Estimates for ideal, clean interfaces

crystal  functional  remark  work of separation [J/m²]
Fm-3m TaN(100) on Fm-3m Ni(111)  ML-r2SCAN+rVV10  -  3.59
R-3m RbDyO2(10-14)/Pnma YF3(101)  ML-r2SCAN+rVV10  -  0.92
Pm-3n Nb3Te(111)/Pm-3m Ni3Si(111)  ML-r2SCAN+rVV10  -  3.76
P4mm PbTiO3(100)/Fdd2 Au2O3(110)  ML-r2SCAN+rVV10  -  2.1
F-43m NiMnSb(100)/I-43d Y2C3(100)  ML-r2SCAN+rVV10  -  2.39
P6_3/mmc ZrNi3(10-10)/P-6m2 TaN(11-20)  ML-r2SCAN+rVV10  -  4.57
Fm-3m Al(111)/P4/nmm AgLaOS(001)  ML-r2SCAN+rVV10  this method failed a lab check: work of separation  1.63
F-43m ScPdSb(100)/Fm-3m AgBr(100)  ML-r2SCAN+rVV10  -  0.99
Pnnm Bi2O2S(021)/P4/nmm BiOI(001)  ML-r2SCAN+rVV10  -  0.21
Pnma Ni2Si(001) on P42/mnm SnO2(101)  ML-r2SCAN+rVV10  this method failed a lab check: work of separation  2.44
Pm-3m ZrIr3(100)/Pnma BaH2(001)  ML-r2SCAN+rVV10  this method failed a lab check: work of separation  2.43
Cu3Au(111)/Sc-terminated ScB2(0001) (aluminium diboride structure) interface  ML-r2SCAN+rVV10  this method has passed no lab check, and failed one on pairs that react  3.43
P4/mmm NbIr(101) on C2/m Nb6C5(11-1)  ML-r2SCAN+rVV10  -  3.65
I4_1/amd Sn(101)/Pmmn RuB2(001)  ML-r2SCAN+rVV10  -  2.77
P6_3mc CdS(0001)A/P6_3/mmc BN(0001)  ML-r2SCAN+rVV10  -  0.29
Cmcm YGe(001)/Cmcm TiSi2(001)  ML-r2SCAN+rVV10  -  1.9
P63/mmc Ho(0001) on Fm-3m DyH2(111)  ML-r2SCAN+rVV10  -  1.96
Pm-3m FeNi3(111)/R-3 ZnPdF6(0001)  ML-r2SCAN+rVV10  this method failed a lab check: work of separation  2.7
Im-3m Mo(110)/Pnma NiSi(111)  ML-r2SCAN+rVV10  -  4.47
P6/mmm SrPd5(10-10)/P-3m1 HfTe2(0001)  ML-r2SCAN+rVV10  -  1.3
Pm-3m NbIr3(111) on I-4 InPS4(100)  ML-r2SCAN+rVV10  this method failed a lab check: work of separation  1.85
Fd-3m YNi2(111) on P63/mmc AuSn(0001)  ML-r2SCAN+rVV10  -  3.53
Fm-3m Na2O(110)/Cmc2_1 ZrGeTe4(010)  ML-r2SCAN+rVV10  -  0.55
Pm-3m CoGa(110) on P63/mcm Hf5Ge3(10-10)  ML-r2SCAN+rVV10  -  3.82